Properties predicted by machine learning for materials that may not exist.

At the ML-DFT-r2SCAN level, crystalline RePtN2 on an a-ZrO2 substrate, with 4.5 O/nm² at the interface (remark: a learned potential made the glass) shows a unrelaxed work of separation of 3.31 J/m². At the ML-DFT-r2SCAN level, Ti3V on an a-Al2O3 substrate (remark: a learned potential made the glass) shows a unrelaxed work of separation of 4.07 J/m².